Surrogate-model predictions

cubic Ca3BiN(100)/cubic ThO2(111) interface / surrogate r²SCAN+rVV10 / work of separation 1 J/m^2
Pna21 BiInO3(010) on Fddd SrN6(011) / surrogate r²SCAN+rVV10 / work of separation 1 J/m^2